# Machine-learning estimates for real and hypothetical materials (not simulated directly)

ML-r2SCAN+U gives TiSbO<sub>4</sub> [I4<sub>1</sub>md] an interband contribution to ε<sub>2</sub> at 5 eV of 3.6.
ML-DFT (r2SCAN) gives La<sub>3</sub>AgGa<sub>12</sub> [P4/mmm] an interband contribution to ε<sub>2</sub> at 5 eV of 6.5.
ML-DFT (r2SCAN) predicts that Ca<sub>4</sub>AlGa [P4/mmm] has an interband contribution to ε<sub>2</sub> at 5 eV of 3.8.
ML-DFT (r2SCAN) predicts that Sc<sub>2</sub>PtGa [Pmm2] has an interband contribution to ε<sub>2</sub> at 5 eV of 11.